Estimated by a model fitted to DFT

bixbyite In2O3 [Ia-3], phosphorus at an indium site next to substitutional titanium on the indium sublattice
functional: surrogate HSE06
remark: shallow levels aren't counted
(+3/+1) level measured from the valence band maximum: 2.3 eV

quartz (SiO2) [P3221], As on Si's site next to Hf on Si's site
functional: surrogate HSE06
binding energy of the complex formed via As_Si(+1) + Hf_Si(0) → As_Si–Hf_Si(+1): 0.26 eV

α-Al2O3, N on O's site next to Ta on Al's site
functional: ML-estimated HSE06
binding energy of the +1 complex: 1.96 eV

cubic diamond (C), S_C-Cr_i complex
functional: ML-predicted HSE06
binding energy of the pair in charge state 0: 3.41 eV

SiC [P63mc], Y atom at an interstitial site carrying total charge +3, 4H
functional: surrogate r2SCAN
hopping barrier for long-range diffusion: 2.44 eV

monoclinic ZrO2, complex of Mn replacing a Zr atom and a Sn_Zr substitution
functional: ML-predicted HSE06
binding energy associated with Mn_Zr(0) + Sn_Zr(0) → Mn_Zr–Sn_Zr(0): 0.08 eV

β-Ga2O3 [C2/m], W_Ga substitution beside a Mo_Ga substitution
functional: ML-estimated HSE06
remark: shallow levels aren't counted
location of ε(+1/0) above the valence band edge: 3.44 eV

hafnon, HfSiO4, 1NN complex of a single Si vacancy with a vacancy left by a missing Si atom
functional: estimated HSE06
energy released by the reaction v_Si(-1) + v_Si(0) → v_Si–v_Si(-1): 1.23 eV

monoclinic HfO2 [P21/c], Li replacing a Hf atom paired with a Sc atom occupying a Hf site
functional: ML-HSE06
remark: shallow levels aren't counted
(-1/-2) level measured from the valence band maximum: 1.42 eV

SrTiO3 [I4/mcm], migration of interstitial Ni, tetragonal, charge +2
functional: ML-predicted r2SCAN
migration barrier: 1.42 eV

rutile SnO2 [P42/mnm], Co interstitial and interstitial F on neighbouring sites
functional: ML-estimated HSE06
binding energy with the Fermi level at the valence band's top: 0.17 eV

Ru [P63/mmc], vacancy-mediated W diffusion, hcp, on Ru's site, paired with a vacancy of Ru
functional: ML-predicted r2SCAN
rate-limiting migration barrier: 2.49 eV

quartz-type GeO2, nearest-neighbor pair of a S_O substitution and a N atom occupying an O site
functional: ML-predicted HSE06
pair binding energy (N_O(-1) + S_O(0) → N_O–S_O(-1)): 0.34 eV

In0.5Ga0.5As, with In and Ga in alternate (001) planes (the real alloy is mostly random), Y replacing an In atom beside a Ta atom occupying a Ga site
functional: ML-HSE06
binding energy when E_F lies at mid-gap: -0.01 eV

hexagonal BN, single Cl atom replacing N as a nearest neighbour of interstitial B
functional: estimated HSE06
remark: shallow levels aren't counted
transition level below conduction band (0/-1): 1.7 eV

garnet Y3Al5O12, Be on interstitial sites [+2]
functional: surrogate HSE06
energy barrier for diffusion (excluding formation): 0.9 eV

wurtzite GaN, complex of a lanthanum atom occupying a gallium site and silicon substituting for gallium
functional: ML-HSE06
neutral-state association energy: 0.21 eV

zinc-blende ZnS, nearest-neighbor pair of a Mg_Zn substitution and Ga in place of one S atom
functional: estimated HSE06
binding energy (positive if they attract) (Ga_S(-1) + Mg_Zn(0) → Ga_S–Mg_Zn(-1)): -0.02 eV

Si-I, Ag on Si's site next to interstitial F
functional: ML-estimated HSE06
remark: shallow levels aren't counted
ε(0/-1) − E_V: 0.84 eV

HfZrO4 [Pc], complex of N on the O site and a Na atom at an interstitial site, an ordered alloy
functional: estimated HSE06
remark: shallow levels aren't counted
transition level below conduction band (+2/0): 3.85 eV

Si2N2O [Cmc21], first-neighbour pair formed by Sc at a site normally held by Si and B at a site normally held by Si
functional: ML-estimated HSE06
defect-pair binding energy for B_Si(-1) + Sc_Si(-1) → B_Si–Sc_Si(-2): -0.52 eV

zinc-blende GaSb, substitutional Ge on the Ga sublattice diffusing with a Ga vacancy, q = -1
functional: ML-estimated r2SCAN
migration barrier: 1.66 eV

fluorite CeO2, Mo on the Ce sublattice paired with interstitial K at nearest-neighbour distance
functional: ML-HSE06
binding energy (positive if they attract) (Fermi level at mid-gap): 0.13 eV

bulk 2H-MoS2, Be on the Mo site paired with O at a S site
functional: ML-HSE06
energy lowering upon pairing, Be_Mo(0) + O_S(0) → Be_Mo–O_S(0): 0.42 eV